Surrogate-model predictions

crystal  functional  remark  interfacial work of separation [J/m2]
cubic SrHg(100) on a tetragonal Hf3Ge2(111) substrate  surrogate r2SCAN+rVV10  -  2.07
orthorhombic BaAu2P4(001) on an α-CdP2(100) substrate  surrogate r2SCAN+rVV10  -  1
tetragonal Zr3Si(100) on a cubic Si(100) substrate  surrogate r2SCAN+rVV10  this method failed a lab check: work of separation  3.66
P4/mmm PdHg(101) on Fm-3m NiSi2(111)  surrogate r2SCAN+rVV10  -  2.2